Estimated by a model fitted to DFT

4H-SiC, one Bi atom in place of a host Si atom in the first coordination shell of Be on the Si sublattice
functional: ML-estimated HSE06
binding energy of the pair in charge state 0: 0.79 eV

monoclinic HfO2 (P21/c), one Te atom in place of a host O atom in the first coordination shell of Nb on the Hf sublattice
functional: ML-HSE06
remark: shallow levels aren't counted
transition level below conduction band (-2/-3): 0.12 eV